# Estimates from a network trained on simulations

ML-r²SCAN with HSE06 band edges predicts that CoSi on 4H-SiC(0001) (remark: this method failed a lab check) has an n-type Schottky barrier height of 1.36 eV.
ML-r2SCAN meta-GGA gives intermetallic Li2AgAl [F-43m, cubic] an ωp of 7.89 eV.
ML-r²SCAN+rVV10 gives monolayer PtTe2 on Ru(0001) a work per unit area to rigidly separate the interface of 1.93 J/m^2.
ML-r2SCAN meta-GGA gives Sr2ZrGe4O12 [P4/nbm, tetragonal] (remark: without LO-TO splitting) a highest-frequency Γ mode without LO–TO splitting of 893 cm⁻¹.
ML-r²SCAN+rVV10 gives amorphous Zr0.59Hf0.41O1.556N0.296 (remark: a learned potential made the glass) an E of 149 GPa.
ML-r2SCAN meta-GGA gives intermetallic V2InMn3 [P4/mmm, tetragonal] a rigidity modulus of 60 GPa.
ML-r²SCAN+rVV10 predicts that the (010) surface of Fe2RhPt3 [Cmmm] has an E_vac − EF of 5.04 eV.
ML-r2SCAN meta-GGA predicts that intermetallic Mn2Mo3Pt15Rh5 [P2/m, monoclinic] has a predicted band gap Eg of 0.00 eV.
ML-r²SCAN+rVV10 predicts that SnO2(110) (rutile type) with a CoAl(110) overlayer (remark: this method failed a lab check) has a work of separation of 1.99 J/m^2.
an ML model of the study of adsorption in HSE06+D4 (starting from r²SCAN's structures) gives a TeP2(112) slab [P4/mmm, tetragonal] an O adsorption energy (HSE06+D4) of 0.52 eV.
ML-r2SCAN meta-GGA predicts that intermetallic AuCu6Al6 [Immm, orthorhombic] has an ωp of 5.42 eV.
ML-r²SCAN+rVV10 with HSE06 band edges gives a film of Na3OCl(110) on PtAs2(110) a valence band offset of Na3OCl with respect to PtAs2 of -1.24 eV.
ML-r2SCAN meta-GGA predicts that Y2PtIrO6 (yttrium platinum iridium oxide) [C2/m, monoclinic] has an electron effective mass of 6.0 m_0.
ML-r²SCAN+rVV10 with HSE06 band edges predicts that a film of NiSi2(111) on NiTiO3(0001) (remark: this method failed a lab check) has an n-type Schottky barrier height of 0.98 eV.
ML-r²SCAN+rVV10 gives TaPd2Se2 in bilayer form (remark: this method failed a lab check) a work of separation of 0.383 J/m^2.
ML-r2SCAN meta-GGA gives an intermetallic ZrRh2(001) slab [I4/mmm, tetragonal] a surface energy γ of 2.10 J/m^2.